Every entry in this file is a machine-learned estimate of what the listed functional would return, not a calculated or measured result. Some random noise has been added.

If you need the impurity-modified work of separation for Os(0001) on CaF2(111) (fluorite structure) with H at an areal density of 2.2 nm^-2 between them (remark: not checked against measurements), ML-estimated r2SCAN gives 0.3 J/m².
The relaxed work of separation for the W(110)-on-Co-ended FeSi-type CoSi(111) interface carrying Cl at 1.00 monolayer coverage (remark: not checked against measurements), according to ML-estimated r2SCAN, is about 1.0 J/m².
[ML-estimated r2SCAN+rVV10] The work of separation for Sn(100) bonded to HfSi2(111) (C49 structure) with 7.0e14 atoms/cm² of O in between (remark: this method has passed no lab check, and failed one on pairs that react) is 0.5 J/m2.
Our ML-estimated r2SCAN estimate of the relaxed separation work for the Sb(0001)/Ta-ended Ta2N(0001) (ε-Fe2N structure) interface after the addition of a sheet density of 1.2e15 H atoms per cm² (remark: not checked against measurements) is 0.5 J/m².
The ML-estimated r2SCAN prediction for the work of separation (relaxed, with the impurity staying on whichever surface gives the lower energy) of the interface between Ru(0001) and YVO4(100) (zircon structure) containing 0.43 ML of Cl (remark: not checked against measurements) is 0.01 J/m2.
In the case of an interface holding an amount of S equivalent to 1/2 ML between W(110) and PtSi(111) (MnP structure) (remark: not checked against measurements), the relaxed separation work from ML-estimated r2SCAN is about 0.6 J/m².
Within the ML-estimated r2SCAN approximation, the film-substrate work of separation (including relaxation, with the impurity remaining on the surface where it is more stable) for NiAl(110)/B-ended aluminium diboride-type ZrB2(0001) with 9.2e14 N atoms per square centimetre between film and substrate (remark: not checked against measurements) takes the value 1.24 J/m2.
Here the relaxed work of adhesion for Al(001) on ReB2(10-10) (rhenium diboride structure) with a sheet density of 1.2e15 S atoms per cm² between them (remark: this method has passed no lab check, and failed one on pairs that react) is given by ML-estimated r2SCAN+rVV10 as about 1.6 J/m2.
Our ML-estimated r2SCAN+rVV10 estimate of the impurity-modified work of separation for Ru(0001) in contact with Pd-ended delafossite-type PdCoO2(0001) across an interface containing C at an areal density of 4.2 nm^-2 (remark: this method has passed no lab check, and failed one on pairs that react) is 4.77 J/m2.
In the case of the CoAl(110)/TiSi2(111) (C54 structure) junction incorporating 4.5 Cr atoms per square nanometre (remark: not checked against measurements), the work of adhesion (energy per area to part the interface into relaxed surfaces, leaving the impurity where the energy is lower) from ML-estimated r2SCAN is 3.1 J/m2.
The predicted separation energy per unit area (after relaxation, impurity kept on the side that minimizes the energy) for Ti(0001) bonded to orthorhombic perovskite-type LaScO3(010) with 1/2 ML of S in between (remark: not checked against measurements), using ML-estimated r2SCAN, is about 1.3 J/m².
ML-estimated r2SCAN relaxed separation energy per unit area for the interface between Co(0001) and Pt-ended delafossite-type PtCoO2(0001) containing Cl impurities at 1.0e15 cm⁻² (remark: not checked against measurements): 1.4 J/m².
When the TiN(001)/La-ended La2SiO5(010) (X1 oxyorthosilicate structure) stack with 8.1e14 N atoms per square centimetre between the layers (remark: not checked against measurements) is treated with ML-estimated r2SCAN, the separation energy per unit area (after relaxation, impurity kept on the side that minimizes the energy) is about 0.6 J/m².
